Surrogate-model predictions

Formula; Theory; Remark; Work of separation per unit area [J/m^2]
δ-NbN(100) with a cubic YH₂(110) overlayer; surrogate r2SCAN+rVV10; -; 1.9
tetragonal AgGaSe₂(101) with a cubic LaH₂(111) overlayer; surrogate r2SCAN+rVV10; this method failed a lab check: work of separation; 1.7
P42/n Hf3Ge(100) on I41/a BaWO4(001); surrogate r2SCAN+rVV10; this method failed a lab check: work of separation; 1.6
α-GaGeTe(0001) with a cubic AlP(110) overlayer; surrogate r2SCAN+rVV10; -; 0.2
L10 NbIr(110) with a 1T-PtTe₂(0001) overlayer; surrogate r2SCAN+rVV10; -; 2.1
orthorhombic Sr₂Ta₂O₇(010) with a tetragonal FePd(001) overlayer; surrogate r2SCAN+rVV10; this method failed a lab check: work of separation; 1.4
hexagonal WSe₂(0001) with a cubic V₃Sb(111) overlayer; surrogate r2SCAN+rVV10; this method failed a lab check: work of separation; 1.2
B2 YAg(100) with a WC-type ZrTe(101̄1) overlayer; surrogate r2SCAN+rVV10; -; 2.3